# Output of a DFT surrogate for materials that may not exist (not first-principles results)

Formula & Symmetry & Functional & Estimated band gap [eV] \\
\hline
SrNiRh2 & Cmcm & ML-r2SCAN meta-GGA & 0.00 \\